Estimates for ideal, clean interfaces

ML-r2SCAN+rVV10 run on P63/mmc Mo2GaC(0001) on Fm-3m Na2S(111) (remark: this method failed a lab check: work of separation) finished: separation work = 0.96 J/m2
ML-r2SCAN+rVV10 run on Cmcm DyCl3 (021) with a Pnma HfSi (110) overlayer (remark: this method failed a lab check: work of separation) finished: separation work = 0.74 J/m2